Surrogate-model predictions

TiO2 (space group P42/mnm), mobile interstitial Re in the +2 charge state, rutile; ML-HSE06; migration enthalpy 2.09 eV
bulk 2H-WS2, H_i defect in the first coordination shell of the Sn_W substitutional defect; ML-predicted HSE06; binding energy for Sn_W(-2) + H_i(+1) → Sn_W–H_i(-1) 1.53 eV
α-Al2O3, substitutional Sb on the Al sublattice diffusing with a Al vacancy, q = -3; ML-estimated r2SCAN; migration barrier 2.63 eV
wurtzite ZnO, complex of Nb on the Zn site and Zr at a Zn site; ML-HSE06; Fermi-level-dependent binding energy at the conduction band's bottom -0.34 eV
baddeleyite-type HfO2, Ta at a site normally held by Hf adjacent to the Fe_Hf substitutional defect; ML-predicted HSE06 (remark: shallow levels aren't counted); +1/0 charge-state transition energy above the VBM 0.9 eV
tetragonal SrTiO3 (space group I4/mcm), one Hf atom in place of a host Sr atom next to substitutional F on the O site; surrogate HSE06; binding energy associated with F_O(+1) + Hf_Sr(+1) → F_O–Hf_Sr(+2) -0.13 eV
MgO, Te on interstitial sites in the +2 charge state, rock-salt; ML-predicted HSE06; activation energy for migration 1.68 eV
4H-SiC (space group P63mc), Be_Si-Pd_Si complex; estimated HSE06; charge-neutral pair binding energy 0.84 eV
hexagonal La2O3 (space group P-3m1), magnesium on the lanthanum site next to nitrogen replacing an oxygen atom; estimated HSE06; binding energy of the pair in charge state +1 1.02 eV
CaF2 (space group Fm-3m), As_F-In_Ca pair; ML-HSE06; complex binding energy, As_F(-2) + In_Ca(-1) → As_F–In_Ca(-3) 0.28 eV
beta-Ga2O3, Cu_i interstitial paired with an extra, interstitial Fe atom; estimated HSE06 (remark: shallow levels aren't counted); +3/+2 charge-state transition energy above the VBM 1.74 eV
BN (space group F-43m), nearest-neighbor pair of Zn at a B site and Ca substituting for B; ML-HSE06; charge-conserving binding energy for Ca_B(+1) + Zn_B(0) → Ca_B–Zn_B(+1) 0.9 eV
wurtzite BeO, Sc replacing a Be atom paired with a Be vacancy; surrogate HSE06; binding energy, neutral complex from neutral partners 7.72 eV
silicon, Ga_Si substitutional defect and Sc at a site normally held by Si on neighbouring sites; estimated HSE06 (remark: shallow levels aren't counted); energy of the +1/0 transition above the valence band top 0.12 eV
CuAu-I ordered InGaAs2 (space group P-4m2), W on Ga's site next to interstitial vanadium (V, which isn't a vacancy), an ordered alloy; ML-predicted hybrid DFT (HSE06); association energy for Fermi energy at mid-gap (isolated defects minus complex) 0.07 eV
zinc-blende ZnS, complex of an As atom occupying a Zn site and Be in place of one Zn atom; ML-predicted HSE06; binding energy (positive if they attract) (As_Zn(-1) + Be_Zn(0) → As_Zn–Be_Zn(-1)) 0.23 eV
wurtzite AlN (space group P63mc), nearest-neighbor pair of a Fe interstitial and a La_Al substitution; ML-estimated HSE06; energy released by the reaction La_Al(0) + Fe_i(+2) → La_Al–Fe_i(+2) 0.51 eV
zinc-blende GaAs, nearest-neighbor pair of Ta at a Ga site and Si at an As site; surrogate HSE06; fixed-charge binding energy (q = -1) 0.1 eV
zinc-blende ZnSe (space group F-43m), one La atom in place of a host Zn atom directly beside In occupying one Zn site; ML-predicted HSE06; binding energy associated with In_Zn(+1) + La_Zn(+1) → In_Zn–La_Zn(+2) -0.28 eV
alpha-quartz SiO2 (space group P3221), Nb_Si-V_Si pair; estimated HSE06 (remark: shallow levels aren't counted); thermodynamic -2/-3 level above the valence band 5.41 eV
beta-Si3N4 (space group P63/m), Ti on Si's site next to interstitial Fe; estimated HSE06; binding energy (positive if they attract) (Ti_Si(-1) + Fe_i(0) → Ti_Si–Fe_i(-1)) 0.73 eV
crystalline InGaZnO4, with Ga and Zn ordered in rows, N_O substitution next to Se at an O site; ML-estimated HSE06 (remark: shallow levels aren't counted); +1/0 level, VBM-referenced 1.61 eV
rutile SnO2 (space group P42/mnm), one Cr atom in an interstitial position in the first coordination shell of Mg on the Sn sublattice; ML-estimated HSE06; neutral binding energy 5.66 eV
Hf0.5Zr0.5O2 in hafnia's polar orthorhombic form, with Hf and Zr in alternate (001) planes, complex of a hafnium vacancy and a cobalt interstitial; ML-predicted HSE06 (remark: shallow levels aren't counted); -1/-2 charge-state transition energy above the VBM 2.32 eV
litharge-type SnO, complex of Mn at a Sn site and Na on the Sn site; estimated HSE06 (remark: shallow levels aren't counted); 0/-1 charge-state transition energy above the VBM 0.47 eV
diamond, complex of Al substituting for C and interstitial O at nearest-neighbour separation; surrogate HSE06; fixed-charge binding energy (q = -1) 0.91 eV
WSe2 (space group P63/mmc), interstitial B, q = -1, bulk 2H; estimated HSE06; migration enthalpy 1.32 eV
monoclinic ZrO2 (space group P21/c), Zn on Zr's site next to interstitial H; ML-HSE06; binding energy (positive if they attract) (Zn_Zr(+1) + H_i(+1) → Zn_Zr–H_i(+2)) 0.33 eV
diamond-cubic Ge (space group Fd-3m), one H atom in an interstitial position with the K_i defect as its nearest neighbour; ML-predicted HSE06; complex binding energy with E_F at mid-gap 0.67 eV
Y2O3, Se_O–V_O pair in the -2 charge state, bixbyite; ML-r2SCAN; long-range migration barrier 3.14 eV
zinc-blende SiGe, interstitial potassium beside a Pd_Ge substitution, an ordered alloy; estimated HSE06 (remark: shallow levels aren't counted); +1/0 ionization level above the VBM 0.31 eV
alpha-quartz GeO2 (space group P3121), As on O's site next to Ti on Ge's site; ML-estimated HSE06; binding energy (positive if they attract) (As_O(+3) + Ti_Ge(+1) + h⁺ → As_O–Ti_Ge(+5)) 1.77 eV